Task: estimate the ML-r2SCAN and r2SCAN+rVV10 result for AlGeTe [P6_3mc].
Answer: static dielectric constant 10.1

Q: What does ML-r2SCANh give for ZnRh2SnO6 [P-3m1]?
A: The static dielectric constant is 11.9.

Task: estimate the ML-r2SCAN meta-GGA result for SmF3 [R32].
Answer: static dielectric constant 11.8

Q: What does ML-r2SCAN+U and HSE06 give for RbNiAl2(VO4)3·2H2O [C2/c]?
A: The static dielectric constant is 7.3.

Task: estimate the ML-r2SCAN and r2SCAN+rVV10 result for Ba2LaTlSe5 [Cmc21].
Answer: static dielectric constant 17.1

Task: estimate the ML-r2SCAN meta-GGA result for CaAg2TiS4 [I222].
Answer: static dielectric constant 19.8

Q: What does ML-r2SCAN and r2SCAN+rVV10 give for TlSc3S5 [C2/m]?
A: The static dielectric constant is 27.5.

Q: What does ML-r2SCAN+rVV10 give for LiMgCl3 [R3c]?
A: The static dielectric constant is 7.5.